Neural-network predictions for materials that may not exist.

ML-DD-RSH-CAM run on indium orthovanadate [No. 13], H in an interstitial position (remark: further charges may be stable) finished: transition level above valence band (+1/0) = 2.08 eV
ML-r2SCAN meta-GGA run on Lu2NiO4 [P21/c], (10-2) surface finished: surface energy = 1.27 J/m²
ML-r2SCAN+rVV10 run on a-Al₀.₅₇B₀.₄₃OxNy (N/(N+O) = 0.3) (remark: a learned potential made the glass) finished: formation energy = -2.34 eV/atom
ML-r2SCAN+rVV10 run on tin(IV) nitride [No. 215] finished: estimated band gap = 0.50 eV
ML-r2SCAN meta-GGA run on Tb on AlGaN2(000-1) finished: interface energy = -1.86 J/m²
ML-r2SCAN+rVV10 with HSE06 band edges run on Zn4SeS3 [P21], C on S's site, in the growth that favours it most (remark: further charges may be stable) finished: formation energy with Fermi level in mid gap = 3.40 eV
ML-r2SCAN+rVV10 run on CsP₃O₈ [No. 2] (remark: without LO-TO splitting) finished: highest zone-center phonon frequency = 1365 cm⁻¹
ML-r2SCAN meta-GGA run on Al₃IrZr₂(112̄0) surface [No. 194] finished: work function = 4.04 eV
ML-r2SCAN with hybrid band edges run on amorphous Mg0.6Lu0.4O1.03N0.11 on Si3Ge (remark: a learned potential made the glass; this method failed a lab check) finished: electron barrier = 1.63 eV
ML-r2SCAN+U run on CuCrSe₂O₆ [No. 143] finished: estimated band gap = 1.15 eV
ML-r2SCAN+rVV10 run on palladium monoxide [No. 84], neutral O monovacancy, O-rich conditions finished: formation energy = 3.29 eV
ML-r2SCAN+rVV10 run on 2L-Sb₂Se₂S (remark: this method failed a lab check) finished: work of separation = 0.297 J/m²
ML-r2SCAN+U run on V₃HfO₉ [No. 5] finished: formation energy = -2.70 eV per atom
ML-r2SCAN+rVV10 run on amorphous Zr31Mg29Ta29Y11 oxide (remark: a learned potential made the glass) finished: formation energy = -3.33 eV/atom
ML-DFT-LDA run on Mg2HfTi2SiN4 [P-31m] finished: shear modulus = 120 GPa
ML-r2SCAN with HSE06 band edges run on AgAlS2 [Pna21], Al vacancy (remark: further charges may be stable) finished: transition level above valence band (0/-1) = 1.19 eV